Estimated by a model fitted to DFT

Calculations on F-43m BN(110) on F-43m ScPtSb(100) with estimated r2SCAN+rVV10 yield a work of separation of 0.93 J/m².
With estimated r2SCAN+rVV10, we obtain for tantalum (110) bonded to palladium silicide (0001) (remark: this method has passed no lab check, and failed one on pairs that react) a work of separation of 4.08 J/m².